Calculated results with some random noise added

| compound | symmetry | case | method | remark | result |
|---|---|---|---|---|---|
| 3C-SiC | - | vacant Si site adjacent to a B dopant on a C site (Va_{Si}–B_{C}) | approximate HSE | B_C–v_Si(-1) can rearrange into a lower defect; v_Si can rearrange into a lower defect | binding energy of the complex (energy released on pairing) for B_{C} (q = -1) + Va_{Si} (q = 0) -> (B_{C}–Va_{Si}) (q = -1) 2.04 eV |
| monoclinic HfO2 | P21/c | Ti on Hf's site next to interstitial F | approximate HSE | the host may rearrange around Ti_Hf–F_i(0); Ti_Hf–F_i can rearrange into a lower defect | acceptor level (0/-1) above Ev 1.21 eV |